Learned estimates of DFT results for possibly hypothetical materials (not first-principles results)

glassy Ti0.66Bi0.34O1.83 was studied in ML-r2SCAN+rVV10 (remark: a learned potential made the glass), where its formation energy equals -2.7 eV/atom.
amorphous Al50Zr26Hf24 oxide was studied in ML-r2SCAN+rVV10 (remark: a learned potential made the glass), where its formation energy equals -3.5 eV/atom.
Within ML-r2SCAN+rVV10, amorphous Cr45La34Ti21 oxide (remark: a learned potential made the glass) is found to have a formation energy of -2.9 eV/atom.
glassy Si0.76Al0.24OxNy (N/(N+O) = 0.48) was studied in ML-r2SCAN+rVV10 (remark: a learned potential made the glass), where its formation energy equals -2.0 eV/atom.
glassy Hf0.68Si0.32OxNy (N/(N+O) = 0.5) was studied in ML-r2SCAN+rVV10 (remark: a learned potential made the glass), where its formation energy equals -2.4 eV/atom.
glassy Bi0.49Zr0.35Lu0.09Nb0.07O1.745 was studied in ML-r2SCAN+rVV10 (remark: a learned potential made the glass), where its formation energy equals -2.5 eV/atom.
glassy Mg0.66K0.34O0.83 was studied in ML-r2SCAN+rVV10 (remark: a learned potential made the glass), where its formation energy equals -2.5 eV/atom.
glassy B76Ta17W7 was studied in ML-r²SCAN (remark: a learned potential made the glass), where its formation energy equals -0.2 eV/atom.
Within ML-r²SCAN, melt-quenched amorphous Al17Co47Si10Ti26 (remark: a learned potential made the glass) is found to have a formation energy of -0.3 eV/atom.
Within ML-r2SCAN+rVV10, amorphous 81.5SiO₂–12.7CaO–5.8Y₂O₃ (mol%) (remark: a learned potential made the glass) is found to have a formation energy of -3.1 eV/atom.
amorphous Si63Sn24B13 oxide was studied in ML-r2SCAN+rVV10 (remark: a learned potential made the glass), where its formation energy equals -2.6 eV/atom.
amorphous Mo69In24Sr7 oxynitride with 6% N was studied in ML-r2SCAN+rVV10 (remark: a learned potential made the glass), where its formation energy equals -2.2 eV/atom.
glassy C0.62H0.24Si0.08N0.06 (2.760 g/cm3) was studied in ML-r2SCAN+rVV10 (remark: a learned potential made the glass), where its formation energy equals 0.3 eV/atom.
glassy B0.53Si0.36N0.06H0.05 (2.090 g/cm3) was studied in ML-r2SCAN+rVV10 (remark: a learned potential made the glass), where its formation energy equals 0.2 eV/atom.
Within ML-r2SCAN+rVV10, glassy Zr0.53Te0.28Nb0.12Ti0.07O2.06 (remark: a learned potential made the glass) is found to have a formation energy of -2.8 eV/atom.
glassy Ti0.53Lu0.3La0.17O1.765 was studied in ML-r2SCAN+rVV10 (remark: a learned potential made the glass), where its formation energy equals -3.6 eV/atom.